ML-r²SCAN predicts that AlTmIn2 (space group Cmce) has a position of the reflectivity dip of 554 nm.

ML-r²SCAN gives Sc10Ge3Si3 (space group P-62m) a density of states at the Fermi energy of 0.536 per eV per atom.

ML-r2SCAN shifted to the HSE06 gap gives TiV4Cu2SnO16 (space group I4cm) a static refractive index n(0) of 2.09.

ML-r2SCAN shifted to the HSE06 gap gives LuInS3 (space group Imma) an Abbe's number of 11.3.